Machine-learned estimates follow: all values approximate what the named method would give, and none is a calculation or measurement. Some random noise has been added.

Going by estimated r2SCAN, the interfacial segregation energy (energy at the preferred interface site, taking the semiconductor interior as zero) for Bi on the Ge sublattice at the plane of contact between GdSi (FeB type) and Ge(110) (remark: an idealized interface) should be about -1.8 eV.
Estimated work of separation (relaxed, with the impurity staying on whichever surface gives the lower energy) for Au(111) on SrO-ended SrTiO3(001) (cubic perovskite structure) with H at 1/4 monolayer coverage trapped beneath the film (remark: not checked against measurements) (estimated r2SCAN): about 0.74 J/m2.
Turning to Sb(0001) in contact with MnP-type NiSi(111) across an interface containing Cr at an areal density of 13.2 nm^-2 (remark: not checked against measurements), the estimated r2SCAN interfacial work of separation amounts to 2.1 J/m².
Within the estimated HSE06 approximation, the complex binding energy (sum of the two neutral formation energies minus that of the neutral pair) for a complex of Pd at an interstitial site and Cu occupying one Si site at nearest-neighbour separation in 4H-SiC takes the value about 4.3 eV.
The predicted complex binding energy (sum of the two neutral formation energies minus that of the neutral pair) for Pt substituting for Si and one Cu atom in place of a host Ge atom on neighbouring sites in SiGe, ordered as zinc blende (the real alloy is random), using estimated HSE06, is 0.60 eV.
Note that the estimated HSE06 pair binding energy for S at a site normally held by Si next to the F-on-Ge substitution in SiGe (remark: all defects neutral) is about 2.0 eV.
Result for one Be atom in place of a host Si atom at an interface site in the amorphous CaO/Si(001) stack (remark: an idealized interface; a learned potential made the glass), estimated r2SCAN level, minimum segregation energy (interface minus semiconductor interior, at the most favourable site): -1.2 eV.
For an overlayer of Rh(111) on lithium niobate-type LiTaO3(10-10) with 3/4 ML of B at the buried interface (remark: this method failed a lab check: a work of adhesion's change between two substrates), we find the estimated r2SCAN+rVV10 relaxed work of adhesion to be about 2.06 J/m2.
The short answer is that the estimated HSE06 neutral complex binding energy for one Mg atom in place of a host Si atom as a nearest neighbour of an interstitial H atom in SiGe (F-43m) is 1.8 eV.
For a defect pair in SiGe, ordered as zinc blende (the real alloy is random) with Fe occupying one Ge site next to Be on the Si sublattice, the estimated HSE06 pair binding energy (neutral charge states, negative if unbound) is 0.36 eV.
The estimated HSE06 number for the pair binding energy (energy of the isolated neutral defects minus that of the neutral pair) of a single Zn interstitial and one Br atom in place of a host O atom side by side in Al2O3 (R-3c) is about -1.4 eV.
If estimated HSE06 is used for the complex formed when interstitial Ni joins a vacancy decorated with two S on adjacent substitutional sites in silicon, the resulting trap binding energy (last interstitial only, all species neutral, positive if trapped) is 2.1 eV.
In this work, the vacancy-dopant cluster binding energy (amount by which the neutral cluster lies below all its isolated neutral parts) for the vacancy-centred BiAl2V cluster in Ge (Fd-3m) at the estimated HSE06 level is 2.5 eV.
The value we adopt for the estimated r2SCAN+rVV10 work of separation of Si2N2O(110) (sinoite structure) covered first with 1.2e15 Mn atoms per square centimetre and then with TiN(001) (remark: this method failed its lab check) is 3.2 J/m2.
At the estimated r2SCAN level, the segregation energy (best interface site versus semiconductor bulk, negative values favour pile-up) for a single Sc interstitial at the Ge(001) face beneath a layer of amorphous La2O3 (remark: an idealized interface; a learned potential made the glass) is -5.42 eV.
The estimated r2SCAN data give the work of separation (relaxed, with the impurity staying on whichever surface gives the lower energy) for Ce(001)/Zr-ended aluminium diboride-type ZrB2(0001) with 4.8 S atoms per square nanometre between film and substrate (remark: not checked against measurements) as 2.4 J/m².
Estimated HSE06 pairing energy (isolated neutral defects minus neutral pair, positive if bound) for the product of H at an interstitial site falling into the As vacancy in zinc-blende AlAs: 3.0 eV.
In estimated HSE06, the complex binding energy (sum of the two neutral formation energies minus that of the neutral pair) associated with a complex of the N interstitial and Sn substituting for Ge at nearest-neighbour separation in SiGe, ordered as zinc blende (the real alloy is random) is 0.4 eV.
